Output of a DFT surrogate for possibly hypothetical materials

[ML-r2SCAN+rVV10] monoclinic Hg₅Re₂O₁₀ (space group P2₁/c): hole mass = 1.9 m_e
[ML-HSE06 with spin-orbit coupling where it matters, averaged at 300 K] tetragonal Cu₂NiPS₄ (space group I-4): mean hole mass in HSE06 = 1.2 mₑ
[ML-r2SCAN+rVV10] monoclinic Sr₃Sn₂As₄ (space group C2/c): hole mass = 0.6 m_e
[ML-r2SCAN+rVV10] ScSb3W3Se2S10 (space group Cmm2): hole mass = 0.9 m_e
[ML-DFT-r2SCAN] rhombohedral LiRhSe₂ (space group R3m): hole mass = 1.5 m_e
[ML-DFT-r2SCAN] orthorhombic BaGe₂O₅ (space group Pnma): hole mass = 6 m_e
[ML-DFT-r2SCAN] tetragonal K₂GaTa₅O₁₅ (space group P4/mbm): hole mass = 2.8 m_e
[ML-DFT-r2SCAN] orthorhombic LaMg₂TaN₄ (space group Pmn2₁): hole mass = 2.0 m_e
[ML-r2SCAN+U+rVV10] rhombohedral CsUI₆ (space group R-3): hole mass = 2.6 m_e
[ML-r2SCAN+rVV10] orthorhombic LiHg₂AlTe₄ (space group Pmn2₁): hole mass = 0.7 m_e
[ML-DFT-r2SCAN] rhombohedral K₃Ag₃As₂ (space group R-3m): hole mass = 1.0 m_e
[ML-HSE06 with spin-orbit coupling where it matters, averaged at 300 K, over all directions] InAgSn4TeSe8 (space group Pnnm), carriers: holes: mean hole mass in HSE06 = 0.6 mₑ
[ML-r2SCAN+rVV10] monoclinic Na₂InBi₃Se₇ (space group Cc): hole mass = 0.9 m_e
[ML-r2SCAN+rVV10] monoclinic Y₃Sc₃Ag₆Te₄S₈ (space group Pm): hole mass = 0.5 m_e
[ML-r2SCAN+rVV10] orthorhombic CuBiPdS₃ (space group P2₁2₁2₁): hole mass = 1.3 m_e
[ML-DFT-r2SCAN] monoclinic Rb₂B₂S₃O₁₃ (space group Pc): hole mass = 26 m_e
[ML-r2SCAN+rVV10] orthorhombic BaAg₂SiSe₂S₂ (space group Fmm2): hole mass = 0.5 m_e
[ML-r2SCAN+rVV10] SrHf(BO3)2 (space group P-31c): hole mass = 2.3 m_e
[ML-DFT-r2SCAN] triclinic NaAuSe₂S₂O₁₄ (space group P-1): hole mass = 10 m_e
[ML-r2SCAN+rVV10] triclinic C₈H₆BCl₂N (space group P-1): hole mass = 6 m_e
[ML-DFT-r2SCAN] monoclinic Ce₂Te₇O₁₇F₂ (space group P2/c): hole mass = 2.5 m_e
[ML-DFT-r2SCAN] orthorhombic Cr₂ZrSe₅ (space group Cmc2₁): hole mass = 0.8 m_e
[ML-r2SCAN+rVV10] monoclinic Cs₃In₂As₅S₁₂ (space group Cc): hole mass = 5 m_e
[ML-r2SCAN+rVV10] Rh4H3BCu12O12 (space group Cm): hole mass = 4 m_e
[ML-r2SCAN+U+rVV10] hexagonal K₃Mo₂Cl₉ (space group P6₃/m): hole mass = 6 m_e
[ML-r2SCAN+rVV10] monoclinic CsNaLiAs (space group P2₁/m): hole mass = 1.6 m_e
[ML-r2SCAN+rVV10] ZrTe2Br5 (space group C2/m): hole mass = 2.1 m_e
[ML-DFT-r2SCAN] monoclinic RbBe₃F₇ (space group C2/m): hole mass = 15 m_e
[ML-DFT-r2SCAN] tetragonal Fr₄TlF₅ (space group I4): hole mass = 2.1 m_e
[ML-DFT-r2SCAN] trigonal SrAlNpO₆ (space group P-31c): hole mass = 4 m_e
[ML-DFT-r2SCAN] trigonal Lu₂Pt₂O₇ (space group P3): hole mass = 4 m_e
[ML-r2SCAN+rVV10] triclinic C₁₇H₁₉ClN₂O (space group P-1): hole mass = 10 m_e